formula  theory  remark  result
CdCN2(11-20)/CaTa4O11(11-20) heterostructure  ML-r2SCAN+rVV10 with HSE06 band edges  -  barrier height for holes going from CdCN2 to CaTa4O11 1.63 eV
SnTe(100)/Ba2PCl(10-14) heterostructure  ML-r2SCAN+rVV10 with HSE06 band edges  -  barrier height for holes going from SnTe to Ba2PCl 1.10 eV
SnSe(010) [Cmcm]/CuInS2(110) heterostructure  ML-r2SCAN+rVV10 with HSE06 band edges  -  barrier height for holes going from SnSe to CuInS2 0.54 eV
CaS(100)/KCuO2(110) heterostructure  ML-r2SCAN+rVV10 with HSE06 band edges  -  barrier height for holes going from CaS to KCuO2 1.41 eV
AlF3(01-12)/CaNb2O6(100) heterostructure  ML-r2SCAN+rVV10 with HSE06 band edges  -  barrier height for holes going from AlF3 to CaNb2O6 -6.54 eV
Si(110)/GaAs(111)B heterostructure, fit 3  ML-r2SCAN+rVV10 with HSE06 band edges  -  barrier height for holes going from Si to GaAs -0.12 eV
CuGaS2(110)/ZrSe3(001) heterostructure  ML-r2SCAN+rVV10 with HSE06 band edges  -  barrier height for holes going from CuGaS2 to ZrSe3 0.12 eV
MoSe2(0001)/monoclinic Al2O3(100) heterostructure  ML-r2SCAN+rVV10 with HSE06 band edges  -  barrier height for holes going from MoSe2 to Al2O3 2.59 eV
In2Si2O7(010)/TiO2(101) [P42/mnm] heterostructure  ML-r2SCAN+rVV10 with HSE06 band edges  -  barrier height for holes going from In2Si2O7 to TiO2 -1.00 eV
RuP2(010)/NdBO3(101) heterostructure  ML-r2SCAN+rVV10 with HSE06 band edges  4f levels left out  barrier height for holes going from RuP2 to NdBO3 1.73 eV
Pnma BaI2(100) on F-43m InSb(110)  ML-r2SCAN+rVV10 with HSE06 band edges  -  barrier height for holes going from BaI2 to InSb -2.20 eV
ScBO3(10-11)/CuInSe2(110) heterostructure  ML-r2SCAN+rVV10 with HSE06 band edges  -  barrier height for holes going from ScBO3 to CuInSe2 -3.17 eV
LaTaO4(001)/cubic SrZrO3(110) heterostructure, fit 2  ML-r2SCAN+rVV10 with HSE06 band edges  -  barrier height for holes going from LaTaO4 to SrZrO3 -0.04 eV
GaSb(110)/CaS(100) heterostructure  ML-r2SCAN+rVV10 with HSE06 band edges  -  barrier height for holes going from GaSb to CaS 1.66 eV
PdSe2(001)/BiOF(001) heterostructure  ML-r2SCAN+rVV10 with HSE06 band edges  -  barrier height for holes going from PdSe2 to BiOF 2.42 eV
ScAlN2(100) [wurtzite (11-20)]/Zn2SnO4(001) [spinel (100)] heterostructure  ML-r2SCAN+rVV10 with HSE06 band edges  -  barrier height for holes going from ScAlN2 to Zn2SnO4 1.42 eV
P-4m2 Si3Ge(210) [diamond structure (310)] on Pnma TlS4(001)  ML-r2SCAN+rVV10 with HSE06 band edges  -  barrier height for holes going from Si3Ge to TlS4 0.36 eV
La2Sn2O7(100)/LaOBr(001) heterostructure  ML-r2SCAN+rVV10 with HSE06 band edges  -  barrier height for holes going from La2Sn2O7 to LaOBr 0.79 eV
LaOF(100)/InGaAs2(001) [zincblende (100)] heterostructure  ML-r2SCAN+rVV10 with HSE06 band edges  -  barrier height for holes going from LaOF to InGaAs2 -3.29 eV
SnO2(101)/LiNbO3(11-20) heterostructure  ML-r2SCAN+rVV10 with HSE06 band edges  -  barrier height for holes going from SnO2 to LiNbO3 0.58 eV
PbBr2(001)/MgAs4(100) heterostructure  ML-r2SCAN+rVV10 with HSE06 band edges  -  barrier height for holes going from PbBr2 to MgAs4 -2.08 eV
KI(100)/Cu2CdSnTe4(101) heterostructure  ML-r2SCAN+rVV10 with HSE06 band edges  -  barrier height for holes going from KI to Cu2CdSnTe4 -1.76 eV
cubic C(100)/InP(100) heterostructure  ML-r2SCAN+rVV10 with HSE06 band edges  -  barrier height for holes going from C to InP -0.32 eV
TeO2(100)/Sr2NBr(0001) heterostructure, fit 2  ML-r2SCAN+rVV10 with HSE06 band edges  -  barrier height for holes going from TeO2 to Sr2NBr -1.12 eV
P-3m1 SrMg2Sb2(0001) on Fm-3m CaS(100)  ML-r2SCAN+rVV10 with HSE06 band edges  -  barrier height for holes going from SrMg2Sb2 to CaS 2.14 eV
Cm AlGa3N4(010) [wurtzite (11-20)] on I-42d CuGaSe2(110)  ML-r2SCAN+rVV10 with HSE06 band edges  -  barrier height for holes going from AlGa3N4 to CuGaSe2 -1.41 eV
MgO(100)/ZrOS(110) heterostructure  ML-r2SCAN+rVV10 with HSE06 band edges  -  barrier height for holes going from MgO to ZrOS -0.69 eV
MgF2(101)/Ge(111) heterostructure, fit 3  ML-r2SCAN+rVV10 with HSE06 band edges  -  barrier height for holes going from MgF2 to Ge -6.20 eV
TlErS2(0001)/LaP(100) heterostructure, fit 2  ML-r2SCAN+rVV10 with HSE06 band edges  4f levels left out  barrier height for holes going from TlErS2 to LaP -0.14 eV
SiC(110) [F-43m]/rhombohedral MoS2(0001) heterostructure  ML-r2SCAN+rVV10 with HSE06 band edges  -  barrier height for holes going from SiC to MoS2 -0.92 eV
HfS2(0001)/SiC(110) [F-43m] heterostructure  ML-r2SCAN+rVV10 with HSE06 band edges  -  barrier height for holes going from HfS2 to SiC 0.03 eV
La2SiO5(010)/Si(110) heterostructure, fit 3  ML-r2SCAN+rVV10 with HSE06 band edges  -  barrier height for holes going from La2SiO5 to Si -3.34 eV